AgNa₃O₆Sn₂ (P2₁) by ML-DFT-HSE06 -> estimated VBM–CBM gap 2.2 eV
Ta₂Ni contact to AlGaN₂(000-1) by ML-DFT-r2SCAN -> interface energy per unit area 1.0 J/m2
amorphous aluminum silicon zirconium oxynitride (Al₀.₇₂Si₀.₂₂Zr₀.₀₆O₀.₇₂N₀.₆₁₃) by ML-DFT-r2SCAN (remark: a learned potential made the glass) -> static k value 10
GdKSe₃Zn (Cmcm), (023)-oriented surface by ML-r2SCAN+rVV10 -> specific surface energy 0.5 J/m2
melilite-type barium magnesium disilicate by ML-DFT-r2SCAN -> total (electronic + ionic) dielectric constant 8
Pd dissolved in Ru at 550 K by ML-DFT-r2SCAN -> segregation free energy at grain boundaries (ΔF_seg) -0.4 eV
CdGe₃O₄ (Cm), (11-1)-oriented surface by ML-DFT-r2SCAN -> specific surface energy 0.3 J/m2
Co₅Fe₂In₁₂Sn₃ (R-3) by ML-DFT-r2SCAN -> shear modulus G 40 GPa